* PbO(100) grown on CdTe(110): ML-r²SCAN+rVV10 with HSE06 band edges valence offset (film less substrate) -0.1 eV
* SnO(001) grown on GaGeTe(0001): ML-r²SCAN+rVV10 with HSE06 band edges valence offset (film less substrate) 0.2 eV